Surrogate-model predictions

| formula | method | remark | work of separation (WoS) [J/m^2] |
|---|---|---|---|
| LaZn(110) [Pm-3m] grown on K2PtS2(001) [Immm] | ML-estimated r2SCAN+rVV10 | this method failed a lab check: work of separation | 0.6 |
| Ca(111) [Fm-3m] grown on Ni2B(101) [I4/mcm] | ML-estimated r2SCAN+rVV10 | - | 2.9 |
| Nb3Sn(110) [Pm-3n] grown on ZrO2(110) [Pca21] | ML-estimated r2SCAN+rVV10 | this method failed a lab check: work of separation | 2.5 |
| Im-3m Li(100) on Fm-3m NiSi2(110) | ML-estimated r2SCAN+rVV10 | - | 1.9 |
| Tb(0001) [P63/mmc] grown on Nb(110) [Im-3m] | ML-estimated r2SCAN+rVV10 | - | 3.1 |
| P21/c Co2Al9(001) on I41/amd MoB(001) | ML-estimated r2SCAN+rVV10 | - | 4 |
| SrH2(001) [Pnma] grown on Sb2Te3(0001) [R-3m] | ML-estimated r2SCAN+rVV10 | - | 0.4 |
| Pm-3m CoAl(110) on P-3m1 AgScSe2(10-12) | ML-estimated r2SCAN+rVV10 | this method failed a lab check: work of separation | 1.5 |
| Fm-3m CoSi2(111) on C2/m CoGe(100) | ML-estimated r2SCAN+rVV10 | - | 2.7 |
| Cmcm ScGe(001) on C2/m As2Te3(001) | ML-estimated r2SCAN+rVV10 | this method failed a lab check: work of separation | 1.1 |
| Cu2GeTe3(010) [Imm2] grown on W2C(111) [Pbcn] | ML-estimated r2SCAN+rVV10 | - | 2.3 |
| NdPdBi(100) [F-43m] grown on BeSiN2(010) [Pna21] | ML-estimated r2SCAN+rVV10 | - | 1.5 |
| Zr3Ge(100) [P42/n] grown on MoS2(0001) [P63/mmc] | ML-estimated r2SCAN+rVV10 | this method failed a lab check: work of separation | 1.7 |
| MgI2(0001) [P-3m1] grown on CaAgP(10-10) [P-62m] | ML-estimated r2SCAN+rVV10 | - | 0.4 |
| Hf(0001) [P63/mmc] grown on AgInO2(01-12) [R-3m] | ML-estimated r2SCAN+rVV10 | this method failed a lab check: work of separation | 4.3 |
| Ag(110) [Fm-3m] grown on InGaAs2(112) [P-4m2] [zincblende (110)] | ML-estimated r2SCAN+rVV10 | this method failed a lab check: work of separation | 1.2 |